formula	symmetry	method	reflectance (450 nm) [%]
LaMgRh	Pnma	ML-r2SCAN	54.8
SrRh2Ge2	Fddd	ML-r2SCAN	41.0
Y6Co2Ga	P4_2/m	ML-r2SCAN	53.5
Y6Ir2Ga	Immm	ML-r2SCAN	50.8
YRh3SiB	Cm	ML-r2SCAN	48.1
Sc12Co2Bi36Ru	R-3m	ML-r2SCAN	62.6
Pt2BeSe3	P-3m1	ML-r2SCAN+rVV10	47.0
Mg2ZnGa3	Cmcm	ML-r2SCAN	78.4